formula; symmetry; case; theory; VBM depth below vacuum [eV]
ZnAlS(PS4); No. 14; (010) face, from the bulk band edges; ML-r2SCAN+U; 6.66
BeAs2; P41212; (103) surface, from the bulk band edges; ML-r2SCAN; 5.37
SnTi2O6; No. 15; (11-1) face, from the bulk band edges; ML-HSE06; 8.74
C6H9NO3; No. 29; (100) face, from the bulk band edges; ML-r2SCAN+rVV10; 5.97
Ba2CoTeO6; No. 14; (010) face, from the bulk band edges; ML-HSE06; 6.50
Zr2SeO3; No. 12; (201) face, from the bulk band edges; ML-HSE06; 6.42
AgCuAuF6; No. 102; (100) face, from the bulk band edges; ML-r2SCAN; 7.08
Ti2Mn2CuNi3O12; No. 63; (023) face, from the bulk band edges; ML-HSE06; 7.10
Rb3BAs2; C2/c; (11-1) surface, from the bulk band edges; ML-r2SCAN+rVV10; 2.98
Ca17Zr2ScB15O45; R-3; (10-11) surface, from the bulk band edges; ML-HSE06; 7.16
TlBaVS4; No. 11; (10-1) face, from the bulk band edges; ML-r2SCAN+rVV10; 5.42
Li3Y14In3H18N24; No. 167; (10-14) face, from the bulk band edges; ML-HSE06; 4.31